Output of a DFT surrogate.

1. rubidium yttrium hafnium sulfide (Rb3Y2Hf5S11) (Pmmn, orthorhombic): ML-r²SCAN+rVV10 bulk modulus B 63 GPa
2. yttrium zinc titanium oxide (Y2ZnTiO6) (P21/c, monoclinic): ML-GGA-PBEsol bulk modulus B 179 GPa